# ML estimates for possibly hypothetical materials

ML-r²SCAN+rVV10 gives HfZrO$_4$ (001) (P2$_1$) [ferroelectric hafnia (100)] on Ru$_2$Si (001) (Pnma) (remark: this method failed a lab check) an ideal work of separation of 1.72 J/m^2. ML-r²SCAN+rVV10 predicts that P-4m2 Ga2AsP(112) [zincblende (110)] on I4/mmm Pt2Si(101) (remark: this method failed a lab check) has an ideal work of separation of 1.67 J/m^2. ML-r²SCAN+rVV10 predicts that Cd (0001) (P6$_3$/mmc) on Ar (111) (Fm-3m) (remark: this method failed a lab check) has an ideal work of separation of 0.15 J/m^2. ML-r²SCAN+rVV10 gives P63/m Nb3S4(10-10) on F-43m GaP(110) (remark: this method failed a lab check) an ideal work of separation of 1.11 J/m^2. ML-r²SCAN+rVV10 gives Pm-3m VTc(111) on F-43m GaP(100) (remark: this method failed a lab check) an ideal work of separation of 3.85 J/m^2. ML-r²SCAN+rVV10 predicts that Ti (10-10) (P6$_3$/mmc) on YB$_2$ (10-11) (P6/mmm) (remark: this method failed a lab check) has an ideal work of separation of 3.52 J/m^2. ML-r²SCAN+rVV10 predicts that CaGe$_2$O$_5$ (100) (P-1) on CuAu$_3$ (110) (Pm-3m) (remark: this method failed a lab check) has an ideal work of separation of 1.18 J/m^2. ML-r²SCAN+rVV10 predicts that RuAl$_2$ (001) (Fddd) on Nb$_3$B$_2$ (100) (P4/mbm) (remark: this method failed a lab check) has an ideal work of separation of 4.02 J/m^2. ML-r²SCAN+rVV10 predicts that K$_2$O (110) (Fm-3m) on Sr$_3$V$_2$O$_8$ (0001) (R-3m) (remark: this method failed a lab check) has an ideal work of separation of 1.11 J/m^2. ML-r²SCAN+rVV10 predicts that Pd (100) (Fm-3m) on BAs (100) (F-43m), coincidence cell 2 (remark: this method failed a lab check) has an ideal work of separation of 3.32 J/m^2. ML-r²SCAN+rVV10 gives MoP$_2$ (010) (Cmc2$_1$) on CaMoO$_4$ (001) (I4$_1$/a) (remark: this method failed a lab check) an ideal work of separation of 0.44 J/m^2. ML-r²SCAN+rVV10 gives YB$_{12}$ (100) (Fm-3m) on CdP$_2$ (100) (Pna2$_1$) (remark: this method failed a lab check) an ideal work of separation of 1.41 J/m^2.